Estimates from a network trained on simulations for known or invented materials (not simulated directly):

crystal & symmetry & system & method & remark & result \\
\hline
rhombohedral Y$_{2}$C(10$\bar{1}$4)/tetragonal ZnSnP$_{2}$(101) stack & - & - & ML-r2SCAN+rVV10 with HSE06 band edges & this method failed a lab check & electron barrier 0.71 eV \\
ordered Mg$_{0.5}$Cd$_{0.25}$Zn$_{0.25}$Se & I$\bar{4}$2m, No. 121 & Cu$_{Mg}$, optimal growth conditions for forming the defect & ML-r2SCAN+rVV10 with HSE06 band edges & further charges may be stable & formation energy with Fermi level in mid gap 0.47 eV \\
ZnIrHf$_{2}$ & Cmcm, No. 63 & - & ML-r2SCAN meta-GGA & - & predicted band gap 0.00 eV \\
MgV2O6 & P-1 & Mg and V on each other's sites, charge: 0 & ML-r2SCAN+U & - & energy to exchange two nearby atoms 2.07 eV \\